Within ML-HSE06, SrBiMgPO6 (Pnma) is found to have a predicted E_gap of 4.79 eV.

Within ML-r2SCAN, the (010) surface plane of AlCu4Si (C2/m, No. 12) is found to have a work function Φ of 4.80 eV.